Approximate values from a learned model for real and hypothetical materials (not calculations)

crystal  symmetry  system  theory  remark  transition level above valence band (0/-1) [eV]
BN  P63mc  C on N's site  ML-HSE06  further charges may be stable  0.86